Estimates, from a fitted model

ML-estimated modulus of compression [gigapascals]
Mn2HAs4 | 54
As4 Na7 Ta1 | 26
Ga1 H3 | 9
Fe0.705Mg0.235O | 160
Ge2As2O5 | 32
SrIn2S3.2Te0.8 | 36
O3 Tl1 | 78
NaSi0.6Ge0.4 | 25
C3 Lu2 Mo2 | 180
H1 Zn1 | 49
B0.76F0.24As0.67 | 42
B1 S14 | 10
Cd2 Tb5 | 48
Rb7Cl3O14 | 23
Al1 Si2 (space group P6/mmm, hexagonal) | 90
Be22 Mo1 | 140
Al1 Nb2 O1 | 200
Co1 Ni1 Ti1 | 180
HoO | 150
Cu1 Fe2 Se3 | 38
Si0.49Pd0.51 | 160
Mg0.28Fe0.72O | 150
Co1 Ge1 Rh1 (space group P-62m, hexagonal) | 200
Be3 Sr2 (space group P-3m1, trigonal) | 34
C1 S3 Zn1 | 29
La1 S4 Sr1 Zn1 | 52
Si4 Ta3 | 200
Cl2 Ni1 O8 | 31
F1 O1 P1 (space group Pmmn, orthorhombic) | 10
C1 Fe2 P1 Pr1 | 140
LaLu0.3Ga0.7O3 | 140
Ni1 O5 Sr4 | 110